Output of a DFT surrogate for known or invented materials

Calculations on the (301) surface of FeRu8 [I4/mmm] with ML-RPBE yield a RPBE ΔE_ads(*N) of -0.80 eV.
With ML-r2SCAN+rVV10, we obtain for TlInAl2I8 [P-3] an estimated E_gap of 3.09 eV.
With ML-DFT-r2SCAN, we obtain for La6TeO12 [R-3] an ion-clamped dielectric constant (r²SCAN) of 4.08.
With ML-r2SCAN+rVV10 with HSE06 band edges, we obtain for a film of cubic BP(110) on MnRu2Bi2(0001) [P-3m1] a ΔEv (BP relative to MnRu2Bi2) of -0.60 eV.
Calculations on the (010) surface of MgAlO4 [Cmmm] with ML-DFT-r2SCAN yield a workfunction of 6.46 eV.
Calculations on Sr4AlSi3 [Pmm2] with ML-DFT-r2SCAN yield a ħω_p of 2.09 eV.
With ML-DFT-r2SCAN, we obtain for YZr2Fe6N3 [P-4m2] (remark: without LO-TO splitting) a highest optical phonon frequency at Γ of 658 cm^-1.
Calculations on monolayer PtTe2 on Ru(0001) with ML-r2SCAN+rVV10 yield a work per unit area to rigidly separate the interface of 1.93 J m⁻².
Calculations on a film of tetragonal ZrO2(001) on tetragonal AgTcO4(001) with ML-r2SCAN+rVV10 with HSE06 band edges yield a ΔEv (ZrO2 relative to AgTcO4) of -0.46 eV.
Calculations on melt-quenched amorphous Fe0.54Ni0.19Ti0.17Si0.1 with ML-DFT-r2SCAN (remark: a learned potential made the glass) yield a per-atom formation energy of -0.11 eV per atom.
Calculations on glassy Zr0.6Lu0.4O1.8 with ML-DFT-r2SCAN (remark: a learned potential made the glass) yield an ε(0) of 20.2.
With ML-HSE06 with spin–orbit coupling, we obtain for In0.375Ga0.625As/In0.25Al0.375Ga0.375As on AlAs0.375Sb0.625(001) (remark: this method failed a lab check) a ΔEc (In0.25Al0.375Ga0.375As relative to In0.375Ga0.625As) of 0.44 eV.